Estimates from a network trained on simulations (not calculations)

formula  symmetry  theory  effective e$_{33}$ along the optimum direction [C/m2]
CaGe3S4  Pm  ML-r²SCAN+rVV10 and r²SCAN  1.10